Surrogate-model predictions for possibly hypothetical materials.

According to ML-DFT (r2SCAN), RhTa on amorphous HfO2 (remark: a learned potential made the glass) has a work per unit area to separate the interface without relaxation of 2.95 J/m2.

According to ML-DFT (r2SCAN), the Ag–H antisite pair in C6H6AgNO2 in P21/c (charge: 0) has a formation energy of a pair of neighbouring anti-site defects of 1.86 eV.

According to ML-DFT (r2SCAN), a (01-15)-oriented surface of BaAg2Al in R-3m has an E_surf of 0.69 J/m2.

At the ML-r2SCAN+rVV10 level, cubic RbH(100) deposited on SiO2(101) (P41212) (remark: this method failed a lab check) shows a separation work of 1.56 J/m2.

At the ML-r2SCAN+U and HSE06 level, AgCrFeF6 in C2/c shows a static dielectric constant of 5.92.

According to ML-DFT (r2SCAN), Hf3B5Bi in P-6m2 has a predicted band gap of 0.00 eV.

At the ML-DFT (r2SCAN) level, Mg8Ag2Ga in Immm shows a room-temperature resistivity of 10.3 micro-ohm cm.

According to ML-r2SCAN with HSE06's shift, amorphous Si54B33Mg13 oxynitride with 23% N (remark: a learned potential made the glass; this method failed a lab check) has a predicted optical band gap (Tauc) of 5.72 eV.